| crystal | symmetry | functional | conduction-band effective mass [mₑ] |
|---|---|---|---|
| calcium yttrium cobalt oxide (Ca7YCo2O12) | R3, no. 146 | ML-r²SCAN+U | 19 |
| thallium strontium beryllium fluoride (Tl2SrBe2F8) | R-3m, no. 166 | ML-r²SCAN+rVV10 | 0.9 |
| Zn14In4As7S6Br7 | I-4, no. 82 | ML-DFT-r2SCAN | 0.18 |
| BiPbS2Br | C2/m, no. 12 | ML-DFT-r2SCAN | 0.3 |
| Cu2GaAlSeS3 | P1 | ML-DFT-r2SCAN | 0.22 |
| Pr6Sn2O6S7 | P21/m | ML-DFT-r2SCAN | 0.7 |
| Cs2GeOSeS | C2/m, no. 12 | ML-r²SCAN+rVV10 | 0.5 |
| Ge5H6N6S4 | P-1 | ML-r²SCAN+rVV10 | 0.5 |
| cesium lanthanum cerium sulfide (Cs2LaCeS4) | P2/m, no. 10 | ML-r²SCAN+rVV10 | 0.9 |
| Na8Y2InBiSe4S6 | C2/m, no. 12 | ML-r²SCAN+rVV10 | 0.6 |
| AgIn5S8 | F-43m | ML-DFT-r2SCAN | 0.12 |
| NaMg3(HAsO4)2(AsO4) | C2/c, no. 15 | ML-DFT-r2SCAN | 0.5 |
| CsKAgPO4 | Pnma, no. 62 | ML-DFT-r2SCAN | 0.6 |
| BaSc3Ti2CrO11 | C2/m, no. 12 | ML-DFT-r2SCAN | 2.6 |
| Cu4Sb2As2S7O7 | P-1, no. 2 | ML-r²SCAN+U | 6 |
| potassium arsenide (K2As3) | Fmmm, no. 69 | ML-r²SCAN+rVV10 | 0.7 |